# Surrogate-model predictions for possibly hypothetical materials (not simulated directly)

compound & theory & remark & estimated bandgap energy with band tails included [eV] \\
\hline
amorphous 72.6SiO2·18.5Ta2O5·8.9Y2O3 & ML-r2SCAN meta-GGA & a learned potential made the glass & 4.03 \\
melt-quenched amorphous Te$_{0.72}$Y$_{0.28}$O$_{1.15}$N$_{0.47}$ & ML-r2SCAN meta-GGA & a learned potential made the glass & 2.06 \\